{"compound": "triclinic YBeSiBO6", "space_group": "P-1", "method": "ML-r2SCAN + SOC", "spin splitting of the valence band [meV]": 0.0}
{"compound": "SrSi3C2N6", "space_group": "P63", "method": "ML-r2SCAN + SOC", "spin splitting of the valence band [meV]": 0.1}
{"compound": "hexagonal Na2Sc2CdSiS9", "space_group": "P-6m2", "method": "ML-r2SCAN + SOC", "spin splitting of the valence band [meV]": 0.0}
{"compound": "Na2Pb3Cl8", "space_group": "C2/m", "method": "ML-r2SCAN + SOC", "spin splitting of the valence band [meV]": 0.0}
{"compound": "monoclinic K2Mg2CsCl7", "space_group": "C2/c", "method": "ML-r2SCAN + SOC", "spin splitting of the valence band [meV]": 0.0}
{"compound": "monoclinic NaTlSe5", "space_group": "Cm", "method": "ML-r2SCAN + SOC", "spin splitting of the valence band [meV]": 4.7}
{"compound": "monoclinic Cu2As2SeCs3", "space_group": "Pc", "method": "ML-r2SCAN + SOC", "spin splitting of the valence band [meV]": 3.8}
{"compound": "rhombohedral Zn2TiGeO6", "space_group": "R3", "method": "ML-r2SCAN + SOC", "spin splitting of the valence band [meV]": 6.0}
{"compound": "triclinic Ca3Mn6Nb4Te11O50", "space_group": "P1", "method": "ML-r2SCAN + SOC", "spin splitting of the valence band [meV]": 0.0}
{"compound": "tetragonal Fr6Rb2H5F3", "space_group": "P-42m", "method": "ML-r2SCAN + SOC", "spin splitting of the valence band [meV]": 0.0}
{"compound": "C10H10Br8Ge2Sn", "space_group": "P-1", "method": "ML-r2SCAN + SOC", "spin splitting of the valence band [meV]": 0.0}
{"compound": "triclinic C4H14Cl2O10Te2V2", "space_group": "P-1", "method": "ML-r2SCAN + SOC", "spin splitting of the valence band [meV]": 0.0}
{"compound": "rhombohedral SbP2N4", "space_group": "R3m", "method": "ML-r2SCAN + SOC", "spin splitting of the valence band [meV]": 0.3}
{"compound": "cubic Al4SnS4", "space_group": "Pa-3", "method": "ML-r2SCAN + SOC", "spin splitting of the valence band [meV]": 0.0}
{"compound": "orthorhombic SrCaHfSe2S2", "space_group": "Cmc21", "method": "ML-r2SCAN + SOC", "spin splitting of the valence band [meV]": 0.0}
{"compound": "orthorhombic MgAl2As2Te", "space_group": "Cmc21", "method": "ML-r2SCAN + SOC", "spin splitting of the valence band [meV]": 0.1}